Machine-learning estimates, not calculations

Calculations on the V_Ge defect paired with an extra Li atom between lattice sites at nearest-neighbour distance in α-quartz GeO2 (P3121) with ML-HSE06 yield a complex binding energy for total charge +1 of 0.68 eV.
Calculations on the nearest-neighbour pair of Ga substituting for C and a single C interstitial in 4H-SiC with estimated HSE06 yield a binding energy (attraction positive) for Ga_C(-1) + C_i(+1) → Ga_C–C_i(0) of 1.5 eV.
Calculations on the complex formed by substitutional arsenic on the nitrogen site and vanadium at an interstitial site in wurtzite AlN with surrogate DFT-HSE06 (remark: shallow levels aren't counted) yield an E_CBM - E(+/0) of 1.37 eV.
With estimated HSE06, we obtain for the S_N-Zr_Si complex in β-Si3N4 (remark: shallow levels aren't counted) a location of ε(-2/-3) above the valence band edge of 5.46 eV.
Calculations on the nearest-neighbour pair of Na on the Si sublattice and a single Na interstitial in quartz (SiO2) (P3221) with ML-HSE06 yield a neutral-state association energy of 7.75 eV.
With ML-HSE06, we obtain for the Na_Hf-Cu_i pair in polar orthorhombic HfO2 a binding energy with pair and constituents neutral of 6.74 eV.
With ML-predicted HSE06, we obtain for the Nb-on-Zn substitution directly beside substitutional Cl on the O site in zincite (ZnO) a binding energy (positive if they attract) (Cl_O(+1) + Nb_Zn(+1) → Cl_O–Nb_Zn(+2)) of -0.66 eV.
With surrogate HSE06, we obtain for the complex formed by Ga replacing Zr and vanadium at an interstitial site in monoclinic ZrO2 (P2_1/c) an association energy for Fermi energy at mid-gap (energy cost of separating the pair) of 1.22 eV.